Neural-network predictions:

zirconium (space group P6/mmm, No. 191), single copper impurity atom; ML-DFT-r2SCAN; solution enthalpy referenced to the pure solute element 0.56 eV
Ga2AlHf(001) slab (space group P4/nmm, No. 129); ML-DFT-PBEsol; work function 4.25 eV
Au(001) bonded to MoN(10−11) (δ-MoN structure); ML-r²SCAN+rVV10 (remark: this method failed a lab check); work of separation 2.52 J/m2
Au10PtPd2Zn5Al8 (space group P-6m2, No. 187); ML-DFT-r2SCAN; ωp 5.48 eV